Properties predicted by machine learning:

Task: estimate the ML-r2SCAN+U+rVV10 result for CdMn₂Br₆ (C2/m, monoclinic).
Answer: D_calc 4.66 g/cc

Task: estimate the ML-r2SCAN result for Zr₂Ir₂Ga (P4/mbm, tetragonal).
Answer: lowest volume plasmon energy E_p 15.2 eV